ML-r²SCAN+rVV10 predicts that Si4Se (I4/m) has a states at the Fermi level of 0.053 per eV per atom.